All values below are estimates from a machine-learned model of what the named method would give, not calculations or measurements. Some random noise has been added.

Entry for a tantalum–phosphorus defect pair (Ta_i–P_Ge) in zincblende SiGe (an ordered alloy): estimated HSE binding energy (positive if they attract) (between neutral defects) = 0.4 eV.
Estimated best-site segregation energy for one Cr atom in an interstitial position placed at the a-SiO<sub>2</sub>-on-SiGe<sub>3</sub>(001) interface (remark: an idealized interface; a learned potential made the glass) (estimated r²SCAN): -1.9 eV.
Note on the Cu(001)/C-terminated WC(0001) interface after the addition of Cl at a coverage of 0.19 ML (remark: this method has passed no lab check, and failed one on pairs that react): film-substrate work of separation (including relaxation, with the impurity remaining on the surface where it is more stable) with estimated r2SCAN+rVV10 is 2.89 J m-2.
For a system consisting of a hafnium interstitial defect paired with a platinum interstitial defect in rutile germania, the estimated HSE association energy (positive if bound) for neutral pair from neutral constituents is about 0.1 eV.
We consider the Pd(111)/BaO-terminated BaSnO<sub>3</sub>(001) junction incorporating S at a coverage of 0.53 ML (remark: not checked against measurements), for which the estimated r²SCAN relaxed work of separation (impurity left on the energetically preferred surface) is 0.39 J m-2.
